ML-r²SCAN+U gives Cu₉F₁₁La₁₂Ni [C2] an rms electron group velocity at E_F of 2.13 ×10⁵ m/s.

ML-r²SCAN gives Au₂Ba₂Ga [Pmna] an rms electron group velocity at E_F of 3.37 ×10⁵ m/s.

ML-r²SCAN+rVV10 predicts that SrAs3 [C2/m] has an rms electron group velocity at E_F of 3.96 ×10⁵ m/s.

ML-r²SCAN gives Y5ScPd6 [Cmmm] an rms electron group velocity at E_F of 6.72 ×10⁵ m/s.

ML-r²SCAN predicts that BiCHf₃ [Cmcm] has an rms electron group velocity at E_F of 4.43 ×10⁵ m/s.

ML-r²SCAN gives AgMn₃ [Cmcm] an rms electron group velocity at E_F of 4.26 ×10⁵ m/s.

ML-r²SCAN predicts that Sb₂TiW₈ [P4/nmm] has an rms electron group velocity at E_F of 4.75 ×10⁵ m/s.

ML-r²SCAN predicts that Au₇Li₄Si [Pmma] has an rms electron group velocity at E_F of 8.3 ×10⁵ m/s.

ML-r²SCAN+rVV10 predicts that CaSc₂Te₃ [Immm] has an rms electron group velocity at E_F of 4.94 ×10⁵ m/s.

ML-r²SCAN gives In₁₂Mg₂Si₅Sn₅ [Cmmm] an rms electron group velocity at E_F of 7.31 ×10⁵ m/s.

ML-r²SCAN predicts that DyZn₃ [Pnma] has an rms electron group velocity at E_F of 4.70 ×10⁵ m/s.

ML-r²SCAN gives AgLa₄ [C2/c] an rms electron group velocity at E_F of 2.47 ×10⁵ m/s.

ML-r²SCAN predicts that AlBa₃Cu₄Li₂ [P4̄m2] has an rms electron group velocity at E_F of 3.87 ×10⁵ m/s.

ML-r²SCAN+rVV10 gives Bi₃N₂Y₇ [P4̄c2] an rms electron group velocity at E_F of 3.47 ×10⁵ m/s.

ML-r²SCAN gives Au₃Zn₉Zr₂ [C2/c] an rms electron group velocity at E_F of 4.49 ×10⁵ m/s.

ML-r²SCAN+rVV10 predicts that Ag₃Au₂Bi₂Te₉ [Cmmm] has an rms electron group velocity at E_F of 5.13 ×10⁵ m/s.

ML-r²SCAN gives HfNiTi [P6₃/mmc] an rms electron group velocity at E_F of 2.49 ×10⁵ m/s.

ML-r²SCAN predicts that Ru2AuAs [Cmcm] has an rms electron group velocity at E_F of 4.36 ×10⁵ m/s.

ML-r²SCAN predicts that As₅MnU₃ [P6₃/mcm] has an rms electron group velocity at E_F of 2.82 ×10⁵ m/s.

ML-r²SCAN gives Co4TaGa5 [P4/mmm] an rms electron group velocity at E_F of 4.14 ×10⁵ m/s.

ML-r²SCAN predicts that Ag₅Cu₄Si [C2/m] has an rms electron group velocity at E_F of 8.9 ×10⁵ m/s.

ML-r²SCAN predicts that Ga₅HfNbNi₂ [P6₃/mmc] has an rms electron group velocity at E_F of 4.31 ×10⁵ m/s.

ML-r²SCAN gives Co₂Ga₂Li₂ScZn₃ [P4/mmm] an rms electron group velocity at E_F of 4.41 ×10⁵ m/s.

ML-r²SCAN gives Ac3In2SbPd3 [P1] an rms electron group velocity at E_F of 3.32 ×10⁵ m/s.